Surrogate-model predictions

formula; functional; interfacial work of separation [J m-2]
cubic BaF₂(111) on top of rhombohedral ZnGeO₃(0001); estimated r2SCAN+rVV10; 0.62